Predictions of a model fitted to DFT for known or invented materials:

We ran ML-HSE06 on the N_O defect in CdCa₂O₆ (Cc) (remark: further charges may be stable) and found that its transition level above valence band (0/-1) is 2.68 eV.

When PrCuSO₇H₃ (Pnma) is calculated with ML-r²SCAN+U, the hole mass is 9.5 m_e.

We ran ML-r2SCAN on non-crystalline Hf₁₄.₄Al₈.₆Si₈.₂Ta₃.₁O₆₅.₈ (remark: a learned potential made the glass) and found that its static dielectric constant is 11.5.

We ran ML-r2SCAN on amorphous iron-tantalum-boron (69 at.% Fe, 8 at.% Ta and 23 at.% B) (remark: a learned potential made the glass) and found that its formation energy is 0.01 eV/atom.

We ran ML-RPBE on the (001) Bi₂Co₄FeMn₃ surface (I4/mmm) and found that its adsorption energy of CO by RPBE is -0.31 eV.

When an In₀.₁₈₇₅Ga₀.₈₁₂₅As₀.₆₂₅P₀.₃₇₅/Zn₀.₈₁₂₅Cd₀.₁₈₇₅S₀.₁₈₇₅Se₀.₈₁₂₅ heterostructure on Zn₀.₇₅Cd₀.₂₅Se(001) is calculated with ML-HSE06 + SOC (remark: this method failed a lab check), the hole barrier from the first layer into the second is 0.83 eV.

We ran ML-r2SCAN on Al₃Zn₄Ca₂Sb₃O₁₈ (P3̄m1) and found that its shear modulus is 65 GPa.

We ran ML-r2SCAN on Pd₃Co₃Hf₂ (Pmmm) and found that its shear modulus is 91 GPa.

When the Si_Ga defect in Ga₄HgSb₄Te (R3m) is calculated with ML-HSE06 (remark: further charges may be stable), the transition level above valence band (+1/0) is 0.56 eV.

When the V_O defect in ScSr₂O₃F (P4/nmm) is calculated with ML-HSE06 (remark: further charges may be stable), the transition level above valence band (+1/0) is 3.85 eV.

When NpBiPbO₆ (P4₂nm) is calculated with ML-r2SCAN, the shear modulus is 36.3 GPa.

We ran ML-r2SCAN on MgNi₂Nd₂ (R3̄m) and found that its shear modulus is 20.4 GPa.

We ran ML-r2SCAN on the (0001) surface of Ra3GaN3 (P63/m) and found that its ionization potential is 2.64 eV.

We ran ML-r²SCAN with HSE06 band edges on the Si (100)–Pd₂As interface, with segregated Cl (remark: this method failed a lab check) and found that its electron barrier is 0.59 eV.

When non-crystalline germanium-antimony-selenium (6 at.% Ge, 7 at.% Sb and 87 at.% Se) is calculated with ML-r2SCAN (remark: a learned potential made the glass), the static dielectric constant is 10.2.

We ran ML-r2SCAN on largely disordered ScTc on top of amorphous ZrO₂ (remark: a learned potential made the glass; this method failed a lab check) and found that its effective work function is 3.53 eV.

When ZrCu5 on c-BN(110) is calculated with ML-r²SCAN with HSE06 band edges (remark: this method failed a lab check), the electron barrier is 2.92 eV.

When Ga₂Cu₃Dy (P6/mmm) is calculated with ML-r2SCAN, the bulk modulus is 115 GPa.

We ran ML-RPBE on the (101̄1) InSc₅ surface (P6/m) and found that its adsorption energy of H by RPBE is -1.02 eV.

We ran an ML model of the study of a defect (r²SCAN+rVV10, against HSE06's band edges, with one trapped carrier's self-interaction removed) on the In_Hf defect in HfNa₂S₃ (Fddd) (remark: further charges may be stable) and found that its defect's formation energy in mid-gap, under the growth that favours it is 0.29 eV.

When amorphous As69Sc25Ta6 oxide is calculated with ML-r2SCAN (remark: a learned potential made the glass), the formation energy is -2.34 eV/atom.

When W₆CaS₈O₄ (P2₁/m) is calculated with ML-r2SCAN, the energy of formation is -1.44 eV per atom.

When the v_O⁰ defect in CsSbV₂O₈ (R3̄) (O-rich regime) is calculated with ML-r2SCAN, the defect formation energy is 3.35 eV.

When a Ge/Si₀.₅Ge₀.₄₃₇₅Sn₀.₀₆₂₅ heterostructure on Si₀.₅Ge₀.₅(001) is calculated with ML-HSE06 + SOC (remark: this method failed a lab check), the hole barrier from the first layer into the second is 0.38 eV.